compound, symmetry, system, method, result
tetragonal Na2SrSiS4, #121, at 300 kelvin, ML-r2SCAN, median lifetime of heat-carrying phonons 3.3 ps
Ba3PCl3, Pm-3m, -, ML-r2SCAN+rVV10, net magnetization 0.00 Bohr magnetons per atom